1. SrZrO₃/SrZrₓTi₁₋ₓO₃ (x = 0.75) heterostructure grown on Sr₀.₅Pb₀.₅SnO₃(001): an ML model of a dielectric-dependent hybrid with spin–orbit coupling (remark: this method failed a lab check) hole barrier from the first layer into the second layer -0.24 eV
2. NaNbO₃/PbTiO₃ heterostructure grown on Sr₀.₅Pb₀.₅Zr₀.₂₅Ge₀.₇₅O₃(001): an ML model of a dielectric-dependent hybrid with spin–orbit coupling (remark: this method failed a lab check) hole barrier from the first layer into the second layer -1.24 eV
3. β-AlGaO₃/β-AlInₓGa₁₋ₓO₃ (x = 0.25) heterostructure grown on β-Al₁.₂₅Ga₀.₇₅O₃(001): an ML model of a dielectric-dependent hybrid with spin–orbit coupling (remark: this method failed a lab check) hole barrier from the first layer into the second layer -0.05 eV
4. β-In0.5Ga1.5O3/β-Al0.75In0.25GaO3 on β-Al0.25Ga1.75O3(001): an ML model of a dielectric-dependent hybrid with spin–orbit coupling (remark: this method failed a lab check) hole barrier from the first layer into the second layer 0.17 eV
5. LaScₓIn₁₋ₓO₃ (x = 0.25)/K₀.₅Na₀.₅Ta₀.₅Nb₀.₅O₃ heterostructure grown on La₀.₅Bi₀.₅ScO₃(001): an ML model of a dielectric-dependent hybrid with spin–orbit coupling (remark: this method failed a lab check) hole barrier from the first layer into the second layer -0.01 eV
6. PbTiO₃/CaZrO₃ heterostructure grown on Ba₀.₅Pb₀.₅TiO₃(001): an ML model of a dielectric-dependent hybrid with spin–orbit coupling (remark: this method failed a lab check) hole barrier from the first layer into the second layer 1.50 eV
7. PbZrO₃/BaₓSr₁₋ₓHfO₃ (x = 0.5) heterostructure grown on PbHf₀.₅Ge₀.₅O₃(001): an ML model of a dielectric-dependent hybrid with spin–orbit coupling (remark: this method failed a lab check) hole barrier from the first layer into the second layer 1.29 eV
8. SrZr0.5Hf0.5O3/BaSn0.25Ti0.75O3 on KTa0.5Sb0.5O3(001): an ML model of a dielectric-dependent hybrid with spin–orbit coupling (remark: this method failed a lab check) hole barrier from the first layer into the second layer -0.45 eV